Rough figures, taken from calculations and perturbed at random

According to approximate DFT-HSE06, a Sc–W defect pair (Sc_Hf–W_Hf) in monoclinic hafnium zirconate (Pc) (ordered alloy phase) has a (2+/+) CTL above the VBM of 0.63 eV.

According to approximate DFT-HSE06, Al on Si's site next to Ge on Si's site in 4H-SiC (P63mc) has a (0/-) CTL above the VBM of -0.1 eV.